{"compound": "Fr2ErBr5", "space_group": "Pnma", "method": "ML-r²SCAN + SOC", "remark": "4f levels left out", "r2SCAN gap with SOC [eV]": 4.52}